Estimated by a model fitted to DFT

According to surrogate r²SCAN+rVV10, tetragonal SrS$_2$(112) covered by half-Heusler LiAlGe(110) has a work of separation of 1.1 J/m^2. At the surrogate r²SCAN+rVV10 level, cubic PbSe(100) covered by cubic CsBr(110) shows a work of separation of 0.3 J/m^2. According to surrogate r²SCAN+rVV10, P21/c NdS2(100) on P4/nmm LaSF(101) has a work of separation of 1.4 J/m^2. At the surrogate r²SCAN+rVV10 level, Pt(001) bonded to PtSi(210) (remark: this method has passed no lab check, and failed one on pairs that react) shows a work of separation of 3.7 J/m^2. According to surrogate r²SCAN+rVV10, NiAl(110) bonded to Sb$_2$O$_3$(100) (remark: this method failed a lab check: a work of adhesion's change between two substrates) has a work of separation of 0.4 J/m^2. At the surrogate r²SCAN+rVV10 level, hexagonal MoN(11$\bar{2}$0) covered by monoclinic MoO$_2$(100) shows a work of separation of 3 J/m^2. According to surrogate r²SCAN+rVV10, monoclinic MnPS$_3$(001) covered by cubic RuAl(110) (remark: this method failed a lab check: work of separation) has a work of separation of 1.3 J/m^2. According to surrogate r²SCAN+rVV10, AlB2-type ThNi$_2$(10$\bar{1}$1) covered by hexagonal BaAg$_5$(0001) has a work of separation of 2.1 J/m^2. At the surrogate r²SCAN+rVV10 level, monoclinic Ta$_2$O$_5$(100) covered by rhombohedral LaAlO$_3$(11$\bar{2}$0) shows a work of separation of 1.3 J/m^2. At the surrogate r²SCAN+rVV10 level, trigonal ZrTe$_2$(0001) covered by cubic LaH$_2$(111) shows a work of separation of 1.7 J/m^2. According to surrogate r²SCAN+rVV10, rhombohedral RbLuSe$_2$(0001) covered by bcc Nb(110) (remark: this method failed a lab check: work of separation) has a work of separation of 0.3 J/m^2. According to surrogate r²SCAN+rVV10, SiO$_2$(001) (P4$_1$2$_1$2) covered by tetragonal Hf$_3$Te$_2$(001) (remark: this method failed a lab check: work of separation) has a work of separation of 0.5 J/m^2. At the surrogate r²SCAN+rVV10 level, Fm-3m InTe(111) on Fm-3m Ni(100) shows a work of separation of 2 J/m^2. According to surrogate r²SCAN+rVV10, orthorhombic Pd$_7$Se$_4$(010) covered by orthorhombic Co$_2$Si(100) has a work of separation of 3.4 J/m^2. At the surrogate r²SCAN+rVV10 level, Pb(001) bonded to NbB(010) (remark: this method has passed no lab check, and failed one on pairs that react) shows a work of separation of 2.2 J/m^2. According to surrogate r²SCAN+rVV10, cubic ScAl$_3$(110) covered by orthorhombic ScGe$_2$(021) has a work of separation of 2.5 J/m^2. At the surrogate r²SCAN+rVV10 level, cubic TiW(110) [bcc (110)] covered by cubic VN(100) shows a work of separation of 3.8 J/m^2. At the surrogate r²SCAN+rVV10 level, bcc Na(110) covered by NaCl-type ThGe(100) shows a work of separation of 0.8 J/m^2. According to surrogate r²SCAN+rVV10, rhombohedral RbNdSe$_2$(10$\bar{1}$1) covered by hexagonal Pt$_2$Ge(10$\bar{1}$0) (remark: this method failed a lab check: work of separation) has a work of separation of 0.9 J/m^2. According to surrogate r²SCAN+rVV10, hexagonal CuAlO$_2$(10$\bar{1}$0) covered by cubic BaMoO$_3$(100) (remark: this method failed a lab check: work of separation) has a work of separation of 1 J/m^2. According to surrogate r²SCAN+rVV10, η′-Cu$_6$Sn$_5$(100) covered by cubic Nb$_3$Al$_2$C(110) has a work of separation of 2.9 J/m^2. According to surrogate r²SCAN+rVV10, tetragonal Sr$_3$Ti$_2$O$_7$(001) covered by trigonal SnSe$_2$(0001) has a work of separation of 0.4 J/m^2. At the surrogate r²SCAN+rVV10 level, orthorhombic PdSi(011) covered by rhombohedral Ni$_3$Se$_2$(10$\bar{1}$1) shows a work of separation of 1.4 J/m^2. According to surrogate r²SCAN+rVV10, hexagonal C(0001) covered by η′-Cu$_6$Sn$_5$(001) has a work of separation of 0.4 J/m^2.